| compound | symmetry | method | shear elastic modulus [GPa] |
|---|---|---|---|
| Pd₈LaSr₃ | R3m | ML-r2SCAN | 34.1 |
| AlAuRe | P1 | ML-r2SCAN | 64 |
| Sc₃BaO₂N₂ | R3̄m | ML-r2SCAN | 107 |
| YCdScTe4 | Imma | ML-r²SCAN+rVV10 | 16.9 |
| Pt₉Ru₄InBa₆O₃₉ | Pmm2 | ML-r2SCAN | 50 |
| GaRh₅Y₅ | Cmcm | ML-r2SCAN | 32.4 |
| CrMo₂W₃ | Cmmm | ML-r2SCAN | 142 |
| PtPd₅VZr₄ | I4/m | ML-r2SCAN | 50 |
| HfNbV3Cu15Te10S10 | P1 | ML-r²SCAN+rVV10 | 20.9 |
| LiAl11Cu3HO19 | P21/c | ML-r2SCAN | 103 |
| Pd₃Ba₂O₈ | R3̄m | ML-r2SCAN | 33.4 |
| RuCu₂O₅ | Cmmm | ML-r2SCAN | 47.4 |